Values estimated by a neural network for known or invented materials.

Calculations on orthorhombic Pd2Ca3LiN3 in Cccm with ML-r2SCAN yield an E_f of -0.72 eV/atom.

Calculations on a neutral vacancy on the Ga sublattice (V_Ga) in tetragonal AlGa4Zn3Ca2 in P-4m2 (Ga-rich limit) with ML-r2SCAN yield a defect formation energy of 1.10 eV.

With ML-r2SCAN+rVV10, we obtain for phosphorene monolayer contacted by Rh (110) a rigid work of separation of 5.04 J/m^2.

Calculations on monoclinic Al4Mg8Y3Ca in P2/c with ML-PBEsol + spin-orbit coupling yield an electrical resistivity at 300 K of 35.6 uOhm cm.